formula	theory	electron injection barrier [eV]
Cd(0001) on CaCO3(10−14) (calcite structure)	ML-r2SCAN+rVV10 with HSE06 band edges	3.35